Calculated results with some random noise added

crystal & case & theory & remark & binding energy for all-neutral constituents [eV] \\
\hline
m-HfO2 & S_O-Y_Hf complex & approximate HSE06 & a level of S_O–Y_Hf may be missing & 1.53 \\